YTiH2ClO4 in P1, at 300 K by ML-r²SCAN+rVV10 => lattice thermal conductivity (k_L) 3.28 W/m-K
cubic Ba2Si3O8 in P4332, at T = 300 K by ML-r2SCAN => lattice thermal conductivity (k_L) 1.41 W/m-K
cubic SiGe8C7 in F-43m, at T = 300 K by ML-r2SCAN => lattice thermal conductivity (k_L) 119 W/m-K
tetragonal Ca4BiSbO in I4mm, at T = 300 K by ML-r2SCAN => lattice thermal conductivity (k_L) 3.01 W/m-K
monoclinic Ca6AsP3 in C2/m, at T = 300 K by ML-r²SCAN+rVV10 => lattice thermal conductivity (k_L) 2.36 W/m-K
orthorhombic YSc3Fe2Se6S2 in Pnma, at T = 300 K by ML-r2SCAN => lattice thermal conductivity (k_L) 1.20 W/m-K
cubic Sn3As4 in P-43m, at T = 300 K by ML-r2SCAN => lattice thermal conductivity (k_L) 9.2 W/m-K
orthorhombic Sr5TeS4 in Immm, at T = 300 K by ML-r²SCAN+rVV10 => lattice thermal conductivity (k_L) 5.5 W/m-K
triclinic Cd2SiBAsH4O10 in P1, at T = 300 K by ML-r2SCAN => lattice thermal conductivity (k_L) 2.29 W/m-K
trigonal La3O3(BO3) in P-3, at T = 300 K by ML-r2SCAN => lattice thermal conductivity (k_L) 2.39 W/m-K
monoclinic Al2Te3 in Cc, at T = 300 K by ML-r²SCAN+rVV10 => lattice thermal conductivity (k_L) 3.9 W/m-K
monoclinic CaInSiN3 in P21/m, at T = 300 K by ML-r2SCAN => lattice thermal conductivity (k_L) 8.6 W/m-K
tetragonal RbSr5Y6Nb3O22 in P4/mmm, at T = 300 K by ML-r2SCAN => lattice thermal conductivity (k_L) 2.57 W/m-K
monoclinic FePdO2F2 in C2/c, at T = 300 K by ML-r²SCAN+U => lattice thermal conductivity (k_L) 9.2 W/m-K
tetragonal NaGdO2 in I41/amd, at T = 300 K by ML-r2SCAN => lattice thermal conductivity (k_L) 6.8 W/m-K
triclinic Rb2LiNp3S8 in P1, at T = 300 K by ML-r²SCAN+rVV10 => lattice thermal conductivity (k_L) 1.34 W/m-K